Machine-learning estimates for possibly hypothetical materials (not first-principles results):

Calculations on amorphous Sb11Se89 with ML-r2SCAN+D3 (remark: a learned potential made the glass) yield a predicted E_gap (excl. tail states) of 1.34 eV.
Calculations on a-La0.58Ga0.42O1.05N0.3 with ML-HSE06 (remark: a learned potential made the glass) yield a predicted E_g including tail states of 3.59 eV.
With ML-r2SCAN, we obtain for a-Sc2O3-SiO2-La2O3 (molar ratio 32.4:52.9:14.7) (remark: a learned potential made the glass) a predicted E_g including tail states of 4.33 eV.
With ML-HSE06, we obtain for a-Se49Sb26Ge25 (remark: a learned potential made the glass) a predicted E_gap (excl. tail states) of 1.66 eV.
With ML-HSE06, we obtain for a-Ge46Ga21Si15P10Se8 (remark: a learned potential made the glass) a predicted E_gap (excl. tail states) of 1.83 eV.
Calculations on amorphous Ge oxynitride with 17% N with ML-r2SCAN (remark: a learned potential made the glass) yield a predicted E_g including tail states of 2.80 eV.
With ML-r2SCAN+D3, we obtain for amorphous Ge48Ga5Si6Se34Te7 (remark: a learned potential made the glass) a predicted E_gap (excl. tail states) of 1.32 eV.
With ML-r2SCAN, we obtain for a-Si0.76Sr0.15Ti0.09O1.37N0.32 (remark: a learned potential made the glass) a predicted E_g including tail states of 2.47 eV.
Calculations on a-Se52Ge36As12 with ML-r2SCAN+D3 (remark: a learned potential made the glass) yield a predicted E_gap (excl. tail states) of 1.51 eV.
With ML-r2SCAN, we obtain for a-La2O3-SiO2-Al2O3 (molar ratio 31.9:55.1:13) (remark: a learned potential made the glass) a predicted E_g including tail states of 4.47 eV.
Calculations on a-S86Ga8Ge6 with ML-r2SCAN+D3 (remark: a learned potential made the glass) yield a predicted E_gap (excl. tail states) of 2.01 eV.
With ML-HSE06, we obtain for a-Te44As41S15 (remark: a learned potential made the glass) a predicted E_gap (excl. tail states) of 1.53 eV.
With ML-HSE06, we obtain for amorphous Si39S51Se10 (remark: a learned potential made the glass) a predicted E_gap (excl. tail states) of 3.36 eV.
Calculations on a-La2O3-SiO2 (molar ratio 53.8:46.2) with ML-HSE06 (remark: a learned potential made the glass) yield a predicted E_g including tail states of 5.32 eV.
Calculations on amorphous Si59Al37Y4 oxide with ML-HSE06 (remark: a learned potential made the glass) yield a predicted E_g including tail states of 5.81 eV.
With ML-HSE06, we obtain for amorphous Ge21Se55Te24 (remark: a learned potential made the glass) a predicted E_gap (excl. tail states) of 1.94 eV.
Calculations on a-Ga27Te25S22Si17Sb9 with ML-HSE06 (remark: a learned potential made the glass) yield a predicted E_gap (excl. tail states) of 1.89 eV.
Calculations on amorphous Y46Si38Al11Ti5 oxide with ML-HSE06 (remark: a learned potential made the glass) yield a predicted E_g including tail states of 4.98 eV.
Calculations on amorphous Sb29Se51S20 with ML-HSE06 (remark: a learned potential made the glass) yield a predicted E_gap (excl. tail states) of 1.51 eV.
With ML-HSE06, we obtain for amorphous Ge12Si8As18Te53Se9 (remark: a learned potential made the glass) a predicted E_gap (excl. tail states) of 1.50 eV.
Calculations on a-SiO2-Ta2O5-Y2O3 (molar ratio 84.4:11.6:4) with ML-r2SCAN (remark: a learned potential made the glass) yield a predicted E_g including tail states of 4.11 eV.
With ML-r2SCAN+D3, we obtain for a-Te58Ga42 (remark: a learned potential made the glass) a predicted E_gap (excl. tail states) of 1.35 eV.
With ML-r2SCAN+D3, we obtain for amorphous Sb16Se84 (remark: a learned potential made the glass) a predicted E_gap (excl. tail states) of 1.17 eV.
Calculations on amorphous As87Sc13 oxynitride with 32% N with ML-r2SCAN (remark: a learned potential made the glass) yield a predicted E_g including tail states of 2.51 eV.